Approximate values from a learned model for real and hypothetical materials (not simulated directly):

When a Mg_In center in In2S3 (R-3c, rhombohedral) (in the growth that favours it most) is calculated with ML-r2SCAN with HSE06 band edges (remark: further charges may be stable), the formation energy in the -1 charge state with the Fermi level at the valence band maximum is 1.8 eV.
We ran ML-r2SCAN with HSE06 band edges on a Sn_Li center in Li2BeSnS4 (Pmn2_1, orthorhombic) (in the growth that favours it most) (remark: further charges may be stable) and found that its formation energy in the -1 charge state with the Fermi level at the valence band maximum is 4.9 eV.
We ran ML-r2SCAN with HSE06 band edges on an Al_Si center in Os2Si3 (Pbcn, orthorhombic) (in the growth that favours it most) (remark: further charges may be stable) and found that its formation energy in the -1 charge state with the Fermi level at the valence band maximum is 1.0 eV.
We ran ML-r2SCAN with HSE06 band edges on a F_O center in YZnPO (R-3m, rhombohedral) (in the growth that favours it most) (remark: further charges may be stable) and found that its formation energy in the -1 charge state with the Fermi level at the valence band maximum is 3.0 eV.
We ran ML-r2SCAN with HSE06 band edges on a V_Ca center in CaZrHgO5 (R-3, rhombohedral) (in the growth that favours it most) (remark: further charges may be stable) and found that its formation energy in the -1 charge state with the Fermi level at the valence band maximum is 4.5 eV.
We ran ML-r2SCAN with HSE06 band edges on a Pt_Ho center in HoTaO4 (C2/c, monoclinic) (in the growth that favours it most) (remark: further charges may be stable) and found that its formation energy in the -1 charge state with the Fermi level at the valence band maximum is 4.7 eV.
When N on Se's site in Mg2Hg2Te3Se (C2) (in the growth that favours it most) is calculated with ML-r2SCAN+rVV10 with HSE06 band edges (remark: further charges may be stable), the formation energy in the -1 charge state with the Fermi level at the valence band maximum is 3.5 eV.
We ran ML-r2SCAN with HSE06 band edges on a Se_As center in CdSb-type ZnAs (in the growth that favours it most) (remark: further charges may be stable) and found that its formation energy in the -1 charge state with the Fermi level at the valence band maximum is 2.3 eV.
We ran ML-r2SCAN with HSE06 band edges on a N_O center in KCa4(BO3)3 (Ama2, orthorhombic) (in the growth that favours it most) (remark: further charges may be stable) and found that its formation energy in the -1 charge state with the Fermi level at the valence band maximum is 4.7 eV.
We ran ML-r2SCAN+rVV10 with HSE06 band edges on a Ga_Se center in NaGaSe2 (P-1, triclinic) (in the growth that favours it most) (remark: further charges may be stable) and found that its formation energy in the -1 charge state with the Fermi level at the valence band maximum is 3.9 eV.
When an O_As center in CdGeAs2 (I-42d, tetragonal) (in the growth that favours it most) is calculated with ML-r2SCAN with HSE06 band edges (remark: further charges may be stable), the formation energy in the -1 charge state with the Fermi level at the valence band maximum is 2.2 eV.
When Sm on W's site in Bi2W2O9 (Pbcn) (in the growth that favours it most) is calculated with ML-r2SCAN with HSE06 band edges (remark: further charges may be stable), the formation energy in the -1 charge state with the Fermi level at the valence band maximum is 5.8 eV.
When a N_Te center in CoMgTe (Pbca, orthorhombic) (in the growth that favours it most) is calculated with ML-r2SCAN with HSE06 band edges (remark: further charges may be stable), the formation energy in the -1 charge state with the Fermi level at the valence band maximum is 4.1 eV.
When Li on Cd's site in CdS (P63mc) (in the growth that favours it most) is calculated with ML-r2SCAN+rVV10 with HSE06 band edges (remark: further charges may be stable), the formation energy in the -1 charge state with the Fermi level at the valence band maximum is 1.5 eV.
We ran ML-r2SCAN with HSE06 band edges on a Ti_Nb center in Ca2LaNbO6 (Pc, monoclinic) (in the growth that favours it most) (remark: further charges may be stable) and found that its formation energy in the -1 charge state with the Fermi level at the valence band maximum is 2.0 eV.
When a Mg_Sc center in LaSc7Te12 (C2/m, monoclinic) (in the growth that favours it most) is calculated with ML-r2SCAN+rVV10 with HSE06 band edges (remark: further charges may be stable), the formation energy in the -1 charge state with the Fermi level at the valence band maximum is 0.6 eV.
When a Se_i center in CrSbSe (P1, triclinic) (in the growth that favours it most) is calculated with ML-r2SCAN+rVV10 with HSE06 band edges (remark: further charges may be stable), the formation energy in the -1 charge state with the Fermi level at the valence band maximum is 3.6 eV.
When a N_Si center in BeSiN2 (Pna2_1, orthorhombic) (in the growth that favours it most) is calculated with ML-r2SCAN with HSE06 band edges (remark: further charges may be stable), the formation energy in the -1 charge state with the Fermi level at the valence band maximum is 12.2 eV.
We ran ML-r2SCAN+rVV10 with HSE06 band edges on an Al_Zn center in ordered Cd0.75Zn0.25Te (P-43m, cubic) (in the growth that favours it most) (remark: further charges may be stable) and found that its formation energy in the -1 charge state with the Fermi level at the valence band maximum is 3.1 eV.
When an O_i center in ZrSnO4 (Pc, monoclinic) (in the growth that favours it most) is calculated with ML-r2SCAN with HSE06 band edges (remark: further charges may be stable), the formation energy in the -1 charge state with the Fermi level at the valence band maximum is 5.8 eV.
We ran ML-r2SCAN+rVV10 with HSE06 band edges on a V_Cu center in Cu2MgGeTe3S (Cm, monoclinic) (in the growth that favours it most) (remark: further charges may be stable) and found that its formation energy in the -1 charge state with the Fermi level at the valence band maximum is 0.6 eV.
We ran ML-r2SCAN+rVV10 with HSE06 band edges on a V_Al center in CuCdAlTe3 (Cm, monoclinic) (in the growth that favours it most) (remark: further charges may be stable) and found that its formation energy in the -1 charge state with the Fermi level at the valence band maximum is 1.7 eV.
When a H_i center in kesterite-type Cu2ZnGeSe4 (in the growth that favours it most) is calculated with ML-r2SCAN with HSE06 band edges (remark: further charges may be stable), the formation energy in the -1 charge state with the Fermi level at the valence band maximum is 3.0 eV.
When a S_i center in olivine-type MgAl2S4 (in the growth that favours it most) is calculated with ML-r2SCAN with HSE06 band edges (remark: further charges may be stable), the formation energy in the -1 charge state with the Fermi level at the valence band maximum is 5.5 eV.
When a H_i center in Cu2HgSiSe2S2 (Fmm2, orthorhombic) (in the growth that favours it most) is calculated with ML-r2SCAN with HSE06 band edges (remark: further charges may be stable), the formation energy in the -1 charge state with the Fermi level at the valence band maximum is 3.0 eV.
When a Fe_Cd center in ordered Mg0.5Cd0.5Te (Pmn2_1, orthorhombic) (in the growth that favours it most) is calculated with ML-r2SCAN+rVV10 with HSE06 band edges (remark: further charges may be stable), the formation energy in the -1 charge state with the Fermi level at the valence band maximum is 2.5 eV.
When a V_Ta center in AlTa3N6 (Ibca, orthorhombic) (in the growth that favours it most) is calculated with ML-r2SCAN with HSE06 band edges (remark: further charges may be stable), the formation energy in the -1 charge state with the Fermi level at the valence band maximum is 8.0 eV.
When a Tb_V center in VO(PO4) (P4/n, tetragonal) (in the growth that favours it most) is calculated with ML-r2SCAN+rVV10 with HSE06 band edges (remark: further charges may be stable), the formation energy in the -1 charge state with the Fermi level at the valence band maximum is 6.4 eV.
When an I_O center in Mg2SiO4 (Pnma, orthorhombic) (in the growth that favours it most) is calculated with ML-r2SCAN with HSE06 band edges (remark: further charges may be stable), the formation energy in the -1 charge state with the Fermi level at the valence band maximum is 10.5 eV.
We ran ML-r2SCAN+rVV10 with HSE06 band edges on a Br_Se center in CaZnSe2 (P-4m2, tetragonal) (in the growth that favours it most) (remark: further charges may be stable) and found that its formation energy in the -1 charge state with the Fermi level at the valence band maximum is 4.2 eV.
We ran ML-r2SCAN+rVV10 with HSE06 band edges on a H_i center in CdAlAsSe (R3m, rhombohedral) (in the growth that favours it most) (remark: further charges may be stable) and found that its formation energy in the -1 charge state with the Fermi level at the valence band maximum is 3.2 eV.
We ran ML-r2SCAN with HSE06 band edges on Be on B's site in Ag3BS3 (Pnma) (in the growth that favours it most) (remark: further charges may be stable) and found that its formation energy in the -1 charge state with the Fermi level at the valence band maximum is 1.2 eV.